# A fitted model's guesses for real and hypothetical materials

Rb6AlP3S14 in P-4m2
functional: ML-r2SCAN+rVV10
Poisson's ratio: 0.289

Sb3PS6 in Cmc21
functional: ML-r2SCAN+rVV10
electron effective mass along c: 1.07 mₑ

Ga3WN5 in P3m1, absolute temperature 300 K
functional: ML-r²SCAN
LTC along the c-axis: 19.9 W/m-K

Ca2PbBr6 in P-31m
functional: ML-r2SCAN+rVV10 shifted to the HSE06 gap
ordinary refractive index at 589 nm: 2.00

Y3Fe5S12 in Pmn21
functional: ML-r2SCAN with spin–orbit coupling
coefficient α of the linear-in-k spin splitting in the conduction band: 0.0622 eV Å

Hf10Fe6Bi3Au5 in Pba2
functional: ML-r²SCAN
transverse sound velocity: 1.92 km/s

KI (100) on top of SrO (100)
functional: ML-r2SCAN+rVV10
interface dipole: 0.35 eV

CoNi9Pt2 in P4/mmm
functional: ML-r²SCAN
theoretical density: 11.9 g/cc

KAgPb2F6 in R-3
functional: ML-r²SCAN
electron effective mass for density of states calculations: 1.73 mₑ

CaCu9Ag2 in Pnma
functional: ML-r²SCAN
root-mean-square Fermi velocity: 6.77 ×10⁵ m/s

Ga3GePt3W4Au in P-62m
functional: ML-r²SCAN
imaginary dielectric function ε_2 (interband only) at 0.75 eV: 36.1

LiYO2 in R-3m
functional: ML-r2SCAN+rVV10 shifted to the HSE06 gap
index of refraction n for 589 nm light: 1.86